rhombohedral WMnLi2O6 [R3] by ML-DFT-r2SCAN -> vibrational Helmholtz free energy at 200 K 67.7 meV atom⁻¹
Mg(ClO4)2 [P21/c] by ML-DFT-r2SCAN -> vibrational Helmholtz free energy at 200 K 85.3 meV atom⁻¹